Estimated by a model fitted to DFT

When LiF(100)/CoCr2O4(100) is calculated with ML-predicted r²SCAN+rVV10, the work of separation is 0.67 J/m².
When I-42d CaGeN2(101) on P42/mnm GeO2(101) is calculated with ML-predicted r²SCAN+rVV10, the work of separation is 2.2 J/m².
When CuAu(001)/NaInSe2(01-12) is calculated with ML-predicted r²SCAN+rVV10 (remark: this method failed a lab check: work of separation), the work of separation is 1.24 J/m².
We ran ML-predicted r²SCAN+rVV10 on Ni3Si(100)/BaMoO3(110) and found that its work of separation is 1.99 J/m².
When Sc(0001) on Mg-ended MgB2(0001) (aluminium diboride structure) is calculated with ML-predicted r²SCAN+rVV10 (remark: this method has passed no lab check, and failed one on pairs that react), the work of separation is 2.14 J/m².
We ran ML-predicted r²SCAN+rVV10 on I4/mmm SrO2(001) on F-43m ZnS(110) and found that its work of separation is 0.33 J/m².
When Hf5Te4(110)/Sr2TiO4(001) is calculated with ML-predicted r²SCAN+rVV10 (remark: this method failed a lab check: work of separation), the work of separation is 1.06 J/m².
We ran ML-predicted r²SCAN+rVV10 on TiB2(10-11)/Pd3S(111) and found that its work of separation is 3.26 J/m².
We ran ML-predicted r²SCAN+rVV10 on SnTe(110)/BiPO4(10-10) and found that its work of separation is 0.41 J/m².
We ran ML-predicted r²SCAN+rVV10 on RbAu(100)/RuSe2(100) and found that its work of separation is 0.93 J/m².
We ran ML-predicted r²SCAN+rVV10 on Ti3AlN(111)/Pt2Si(100) and found that its work of separation is 4.07 J/m².
We ran ML-predicted r²SCAN+rVV10 on MgB2(10-11)/Ti(0001) and found that its work of separation is 3.9 J/m².